{"formula": "PtIrKSiAs(0 0 1) surface", "sg": "Imm2, No. 44", "xc": "an ML model of the study of adsorption in HSE06+D4 (starting from r2SCAN's structures)", "adsorption energy of C by HSE06+D4 [eV]": 4.63}
{"formula": "YAg2Ca3", "sg": "P6/mmm", "case": "(10-10) surface", "xc": "ML-DFT (r2SCAN)", "adsorption energy of NH3 by r2SCAN [eV]": -0.90}
{"formula": "yttrium silver germanide (Y6Ag5Ge)", "sg": "Cmmm, No. 65", "case": "(2 2 1) surface plane", "xc": "ML-DFT (r2SCAN)", "adsorption energy of H by r2SCAN [eV]": -0.97}
{"formula": "Ti3ScC3N(11-20) surface", "sg": "R3m, No. 160", "xc": "ML-RPBE", "adsorption energy of H by RPBE [eV]": -0.97}